Values estimated by a neural network for materials that may not exist (not first-principles results)

[ML-r2SCAN meta-GGA] ScRu/AlGaSb2(110) contact: interfacial energy σ = -0.38 J/m²